Rough figures, taken from calculations and perturbed at random.

For the transition level above valence band (+2/0) of a germanium–chlorine defect pair (Ge_Al–Cl_O) in alpha-aluminium oxide, approximate PBE0 yields 4.87 eV.
What does approximate HSE give for the binding energy (positive if they attract) (between neutral defects) of Si on Al's site next to a vacancy of Al in theta-Al2O3 (C2/m) (remark: the host may rearrange around Si_Al–v_Al(0))? about 5.4 eV.
The table lists the approximate HSE migration barrier (within the (0 0 1) plane) for interstitial antimony (Sb_i) diffusion in rhombohedral lithium metatantalate (+5 charge state) as 4.14 eV.
Approximate HSE06 + spin-orbit coupling | a-Co0.50Si0.50/Si interface model 1 with P_Si in plane 4 (site 2, 4 Si in the first shell) | segregation energy from the bulk | about -0.96 eV
If approximate r²SCAN+rVV10 is used for the single-layer PtSe2/WSi2(110) interface, the resulting unrelaxed work of separation is about 0.59 J/m².
Result for a-Zr0.50Si0.50/Si interface model 1 with Al_Si in plane 2 (site 1, 4 Si in the first shell), approximate r²SCAN (VASP, relaxed) level, shift of the electron barrier: 0.2 eV.
Within approximate r²SCAN+rVV10 with HSE06 band edges, the valence offset (film less substrate) for an orthorhombic LaBO3(100)/rhombohedral ZnPtF6(01-12) heterostructure comes to 0.76 eV.
